{"compound": "cesium yttrium manganese oxide Cs4YMn3O12", "space_group": "#139", "method": "ML-r2SCAN+U", "estimated band gap [eV]": 0.07}
{"compound": "SrBiFeRuO6", "space_group": "Pc", "method": "ML-r2SCAN", "estimated band gap [eV]": 0.35}
{"compound": "Na2NiSeS", "space_group": "Cmc21", "method": "ML-vdW-DF3-opt2", "estimated band gap [eV]": 0.50}
{"compound": "GaSc4Ca2Ba4As9", "space_group": "#160", "method": "ML-r2SCAN+rVV10", "estimated band gap [eV]": 0.06}